## orthorhombic LiTlPaS₃ (No. 63), V_Tl center
ML-r2SCAN with HSE06 band edges results
remark: further charges may be stable
acceptor level (0/-) above Ev: 0.6 eV

## tetragonal K₅Gd₄Si₄O₁₆F (No. 82), O_F center
ML-DFT-HSE06 results
remark: further charges may be stable
acceptor level (0/-) above Ev: 1.8 eV